Machine-learning estimates, not calculations

- orthorhombic TiGe2(010) deposited on c-BN(100): estimated r2SCAN+rVV10 (remark: this method failed a lab check: work of separation) ideal work of separation (W_sep) 2.37 J/m2
- cubic TaN(100) deposited on hexagonal NbB2(10-11): estimated r2SCAN+rVV10 ideal work of separation (W_sep) 3.15 J/m2
- Pnma PtSi(011) on P63/mmc Lu(10-10): estimated r2SCAN+rVV10 ideal work of separation (W_sep) 4.24 J/m2
- orthorhombic Co2Si(001) deposited on hexagonal NiSb(10-11): estimated r2SCAN+rVV10 ideal work of separation (W_sep) 3.1 J/m2
- hexagonal Ti5Si3(10-10) deposited on 413 MAX phase AlTi4N3(0001): estimated r2SCAN+rVV10 ideal work of separation (W_sep) 4.71 J/m2
- tetragonal AgGaSe2(110) deposited on orthorhombic Bi2SiO5(110): estimated r2SCAN+rVV10 ideal work of separation (W_sep) 0.86 J/m2
- cubic V3Sn(100) deposited on cubic Nb3Ge(100): estimated r2SCAN+rVV10 ideal work of separation (W_sep) 4.69 J/m2
- P4/mmm TaRu(110) on Pm-3n V3Si(111): estimated r2SCAN+rVV10 ideal work of separation (W_sep) 4.55 J/m2
- rutile RuO2(100) deposited on orthorhombic BaMgF4(010): estimated r2SCAN+rVV10 (remark: this method failed a lab check: work of separation) ideal work of separation (W_sep) 0.36 J/m2
- hexagonal MoC(10-10) deposited on cubic In2O3(110): estimated r2SCAN+rVV10 (remark: this method failed a lab check: work of separation) ideal work of separation (W_sep) 1.96 J/m2
- tetragonal TiAlN2(110) [rock salt (100)] deposited on rhombohedral KDyS2(10-14): estimated r2SCAN+rVV10 (remark: this method failed a lab check: work of separation) ideal work of separation (W_sep) 1.05 J/m2
- bcc Cr(111) deposited on wurtzite-derived Mg2PN3(100): estimated r2SCAN+rVV10 (remark: this method failed a lab check: work of separation) ideal work of separation (W_sep) 2.25 J/m2
- rhombohedral RbYS2(10-11) deposited on tetragonal La2O2Te(102): estimated r2SCAN+rVV10 ideal work of separation (W_sep) 0.55 J/m2
- hexagonal TiB2(0001) deposited on rutile CoF2(100): estimated r2SCAN+rVV10 (remark: this method failed a lab check: work of separation) ideal work of separation (W_sep) 3.46 J/m2
- hexagonal MgB2(10-11) deposited on γ-AgI(111)B: estimated r2SCAN+rVV10 (remark: this method failed a lab check: work of separation) ideal work of separation (W_sep) 0.93 J/m2
- half-Heusler LiAlSi(100) deposited on cubic GaAs(100): estimated r2SCAN+rVV10 ideal work of separation (W_sep) 3.38 J/m2
- tetragonal TiAl(110) deposited on fcc Pt(110): estimated r2SCAN+rVV10 ideal work of separation (W_sep) 5.49 J/m2
- Fm-3m LiI(111) on P212121 Ag2SiO3(001): estimated r2SCAN+rVV10 ideal work of separation (W_sep) 0.99 J/m2
- α-Ti3AlC2(0001) deposited on cubic CoSi(100): estimated r2SCAN+rVV10 ideal work of separation (W_sep) 4.52 J/m2
- Im-3m Fe(100) on Pnna GeAsSe(001): estimated r2SCAN+rVV10 (remark: this method failed a lab check: work of separation) ideal work of separation (W_sep) 1.7 J/m2
- orthorhombic BaSiO3(001) deposited on rhombohedral AlF3(0001): estimated r2SCAN+rVV10 ideal work of separation (W_sep) 0.57 J/m2
- hexagonal PtSn(10-11) deposited on cubic YSe(100): estimated r2SCAN+rVV10 ideal work of separation (W_sep) 2.1 J/m2
- cubic LaPb3(111) deposited on orthorhombic SrGa2Te4(010): estimated r2SCAN+rVV10 (remark: this method failed a lab check: work of separation) ideal work of separation (W_sep) 0.63 J/m2
- cubic SrTl(100) deposited on cubic SrTiO3(110): estimated r2SCAN+rVV10 (remark: this method failed a lab check: work of separation) ideal work of separation (W_sep) 1.24 J/m2